A (10-17) slab of CdPbF<sub>6</sub> (R-3m, rhombohedral) was studied in ML-r²SCAN+U, where its γ<sub>surf</sub> equals 0.35 J/m2.